Surrogate-model predictions

[ML-r2SCAN+rVV10] P63/mmc Mo2GaC(10-10) on Fm-3m Cu(110): W_sep = 2.19 J m⁻²
[ML-r2SCAN+rVV10] I-42d CuGaSe2(101) covered by R-3m SrCN2(01-12): W_sep = 0.57 J m⁻²
[ML-r2SCAN+rVV10] P4/mmm MnAl(001) covered by P6/mmm VB2(10-12): W_sep = 4.47 J m⁻²
[ML-r2SCAN+rVV10] Pm-3m HfRu(110) covered by P63/mmc C(0001): W_sep = 1.01 J m⁻²
[ML-r2SCAN+rVV10] I41md NbAs(001) covered by P4/mmm NbIr(101): W_sep = 4.61 J m⁻²
[ML-r2SCAN+rVV10] Pm-3m TmIn3(111) covered by P63/mmc Ho(10-11): W_sep = 2.17 J m⁻²
[ML-r2SCAN+rVV10] C2/m In2Ge2O7(010) on R-3m RbTbSe2(0001): W_sep = 0.59 J m⁻²
[ML-r2SCAN+rVV10] P-4m2 AlInP2(001) [zincblende (100)] covered by Pbam Bi2Al4O9(001): W_sep = 0.95 J m⁻²
[ML-r2SCAN+rVV10] Ru(0001) on C(001) (diamond structure) (remark: this method failed its lab check): W_sep = 3.98 J m⁻²
[ML-r2SCAN+rVV10] F-43m TiNiSn(110) covered by Fm-3m PbSe(100): W_sep = 1.5 J m⁻²
[ML-r2SCAN+rVV10] I-42m Zr3GeO8(101) covered by Fm-3m Cu(110) (remark: this method failed a lab check: work of separation): W_sep = 1.49 J m⁻²
[ML-r2SCAN+rVV10] P4/nmm CuMnAs(100) on P63/m Ti3Se4(10-10): W_sep = 1.32 J m⁻²